Estimates for ideal, clean interfaces

{"formula": "Mn5Si3-type Y5Si3(0001) on hcp Os(0001)", "xc": "estimated r2SCAN+rVV10", "work of separation [J/m²]": 3.76}
{"formula": "cubic BaS(100) on P-AuBr(001)", "xc": "estimated r2SCAN+rVV10", "work of separation [J/m²]": 0.25}
{"formula": "tetragonal WB(001) on cubic ScSe(100)", "xc": "estimated r2SCAN+rVV10", "work of separation [J/m²]": 2.13}
{"formula": "tetragonal Nb3B2(100) on cubic YPd3(100)", "xc": "estimated r2SCAN+rVV10", "work of separation [J/m²]": 4.19}
{"formula": "hexagonal TaB2(10-11) on hexagonal Mg(10-10)", "xc": "estimated r2SCAN+rVV10", "work of separation [J/m²]": 1.83}
{"formula": "tetragonal HfO2(001) on cubic Cu3NbSe4(100)", "xc": "estimated r2SCAN+rVV10", "work of separation [J/m²]": 0.64}
{"formula": "C15 YRh2(100) on hexagonal Re(10-10)", "xc": "estimated r2SCAN+rVV10", "work of separation [J/m²]": 3.96}
{"formula": "cubic NaBr(100) on orthorhombic SiSe2(010)", "xc": "estimated r2SCAN+rVV10", "work of separation [J/m²]": 0.23}
{"formula": "cubic Ir(111) on cubic ScPt3(111)", "xc": "estimated r2SCAN+rVV10", "work of separation [J/m²]": 4.28}
{"formula": "tetragonal TiAl(110) on cubic Ir(111)", "xc": "estimated r2SCAN+rVV10", "work of separation [J/m²]": 5.3}
{"formula": "cubic BN(110) on cubic ZnSe2(110)", "xc": "estimated r2SCAN+rVV10", "work of separation [J/m²]": 0.5}
{"formula": "hexagonal NbB2(10-11) on monoclinic BaBiO3(111)", "xc": "estimated r2SCAN+rVV10", "remark": "this method failed a lab check: work of separation", "work of separation [J/m²]": 2.65}